Formula	Functional	Remark	VBM of the first layer relative to the second layer [eV]
β-Ga2O3/β-Al0.5In0.5GaO3 on β-Al0.5In0.5GaO3(010)	an ML model of a dielectric-dependent hybrid + SOC	this method failed a lab check	-0.14
LaScO$_3$/PbZr$_{0.5}$Sn$_{0.5}$O$_3$ heterojunction, coherently strained to (001)-oriented KTaO$_3$	an ML model of a dielectric-dependent hybrid + SOC	this method failed a lab check	-0.60
β-Al$_{1.5}$In$_{0.25}$Ga$_{0.25}$O$_3$/β-AlIn$_{0.5}$Ga$_{0.5}$O$_3$ heterojunction, coherently strained to ($\bar{2}$01)-oriented β-AlIn$_{0.25}$Ga$_{0.75}$O$_3$	an ML model of a dielectric-dependent hybrid + SOC	this method failed a lab check	-0.44
NaTa$_{0.5}$Sb$_{0.5}$O$_3$/Ba$_{0.5}$Sr$_{0.5}$TiO$_3$ heterojunction, coherently strained to (001)-oriented YGaO$_3$	an ML model of a dielectric-dependent hybrid + SOC	this method failed a lab check	-1.11
Ba$_{0.5}$Sr$_{0.5}$HfO$_3$/Ba$_{0.5}$Pb$_{0.5}$TiO$_3$ heterojunction, coherently strained to (001)-oriented PrScO$_3$	an ML model of a dielectric-dependent hybrid + SOC	this method failed a lab check	-1.28
KNbO$_3$/KNb$_{0.75}$Sb$_{0.25}$O$_3$ heterojunction, coherently strained to (001)-oriented KTaO$_3$	an ML model of a dielectric-dependent hybrid + SOC	this method failed a lab check	0.23
SrHf0.5Sn0.5O3/BiAl0.5Y0.5O3 on Y0.5Bi0.5ScO3(001)	an ML model of a dielectric-dependent hybrid + SOC	this method failed a lab check	-1.20
SrHfO3/SrZr0.25Sn0.75O3 on KTaO3(001)	an ML model of a dielectric-dependent hybrid + SOC	this method failed a lab check	0.21
BaTiO$_3$/LaScO$_3$ heterojunction, coherently strained to (001)-oriented LaAl$_{0.75}$Ga$_{0.25}$O$_3$	an ML model of a dielectric-dependent hybrid + SOC	this method failed a lab check	0.15
LaAl$_{0.75}$Sc$_{0.25}$O$_3$/AgNbO$_3$ heterojunction, coherently strained to (001)-oriented PbTiO$_3$	an ML model of a dielectric-dependent hybrid + SOC	this method failed a lab check	-0.86
β-Al$_{1.25}$In$_{0.25}$Ga$_{0.5}$O$_3$/β-ScGaO$_3$ heterojunction, coherently strained to ($\bar{2}$01)-oriented β-Al$_{1.25}$Ga$_{0.75}$O$_3$	an ML model of a dielectric-dependent hybrid + SOC	this method failed a lab check	-0.08
KNbO$_3$/Ba$_{0.5}$Pb$_{0.5}$Zr$_{0.5}$Sn$_{0.5}$O$_3$ heterojunction, coherently strained to (001)-oriented PbSnO$_3$	an ML model of a dielectric-dependent hybrid + SOC	this method failed a lab check	-0.12
β-(Al$_{0.75}$In$_{0.25}$)$_2$O$_3$/β-Al$_{0.75}$In$_{0.5}$Ga$_{0.75}$O$_3$ heterojunction, coherently strained to (010)-oriented β-Al$_{0.25}$In$_{0.25}$Ga$_{1.5}$O$_3$	an ML model of a dielectric-dependent hybrid + SOC	this method failed a lab check	-0.26
K0.5Na0.5Ta0.5Nb0.5O3/BiAlO3 on KSbO3(001)	an ML model of a dielectric-dependent hybrid + SOC	this method failed a lab check	-0.55
AgTa0.25Nb0.75O3/BaGeO3 on BiScO3(001)	an ML model of a dielectric-dependent hybrid + SOC	this method failed a lab check	0.53
β-Ga$_2$O$_3$/β-(In$_{0.25}$Ga$_{0.75}$)$_2$O$_3$ heterojunction, coherently strained to (010)-oriented β-Al$_{0.25}$Ga$_{1.75}$O$_3$	an ML model of a dielectric-dependent hybrid + SOC	this method failed a lab check	-0.07
K$_{0.5}$Ag$_{0.5}$NbO$_3$/PbTiO$_3$ heterojunction, coherently strained to (001)-oriented NdScO$_3$	an ML model of a dielectric-dependent hybrid + SOC	this method failed a lab check	-0.70
β-AlIn$_{0.25}$Ga$_{0.75}$O$_3$/β-Al$_{1.5}$In$_{0.25}$Ga$_{0.25}$O$_3$ heterojunction, coherently strained to (001)-oriented β-Al$_{0.25}$Ga$_{1.75}$O$_3$	an ML model of a dielectric-dependent hybrid + SOC	this method failed a lab check	0.16
KNbO3/Sr0.5Pb0.5TiO3 on PbHfO3(001)	an ML model of a dielectric-dependent hybrid + SOC	this method failed a lab check	-0.47
SrZr$_{0.5}$Ti$_{0.5}$O$_3$/SrZr$_{0.5}$Hf$_{0.5}$O$_3$ heterojunction, coherently strained to (001)-oriented SrTiO$_3$	an ML model of a dielectric-dependent hybrid + SOC	this method failed a lab check	0.29
PbTiO$_3$/KTa$_{0.25}$Nb$_{0.75}$O$_3$ heterojunction, coherently strained to (001)-oriented PrScO$_3$	an ML model of a dielectric-dependent hybrid + SOC	this method failed a lab check	0.94
KNbO3/CaZrO3 on PrScO3(001)	an ML model of a dielectric-dependent hybrid + SOC	this method failed a lab check	0.61
BaTiO$_3$/NaSbO$_3$ heterojunction, coherently strained to (001)-oriented Ba$_{0.5}$Pb$_{0.5}$TiO$_3$	an ML model of a dielectric-dependent hybrid + SOC	this method failed a lab check	0.90
PbZr$_{0.75}$Ti$_{0.25}$O$_3$/K$_{0.5}$Na$_{0.5}$Ta$_{0.5}$Nb$_{0.5}$O$_3$ heterojunction, coherently strained to (001)-oriented BaSnO$_3$	an ML model of a dielectric-dependent hybrid + SOC	this method failed a lab check	0.60